Estimates, from a fitted model

# ML-estimated volume per atom [Å³]; ML-estimated microhardness [GPa]; ML-estimated Debye temperature θ_D [kelvin]; ML-estimated Young modulus [GPa]
HoV$_{0.25}$P$_{0.75}$O$_{4}$ (#141) is 12.2 7.9 466 160
Sn(HgS$_{2}$)$_{2}$ is 24 1.25 170 42.0
Zn3BPS7 is 19.6 3.96 311 61
ZnSb$_{3}$AuH$_{6}$C$_{5}$O is 15.8 2.21 193 23.1
LiNb0.8Ta0.2O3 is 10.6 7.0 515 168
FeH7Au7C3N (P212121) is 13.0 2.46 173 41.0
Cr$_{3}$Cu$_{23}$Si$_{6}$C$_{6}$ is 11.6 5.7 385 171
Ca0.6Cd0.4Ni2F6 (P-31m) is 12.0 3.21 413 95
InGaHgC$_{4}$N$_{5}$ is 21 1.92 164 18.0
Mo$_{2}$H$_{4}$AuF$_{16}$ (#2) is 12.9 1.55 188 17.0
Rb2CdGeTe4 is 35 1.03 138 22.6
NaMgP is 21 3.19 432 63
TeZnO$_{4}$ (#60) is 11.1 7.5 469 185
LaCaWO6 is 14.0 5.2 368 125
SiP$_{4}$H$_{8}$N$_{2}$O$_{2}$ (#15) is 11.9 2.06 327 25.2
KH0.1Li0.9ZnAs2O7 is 13.6 3.47 356 65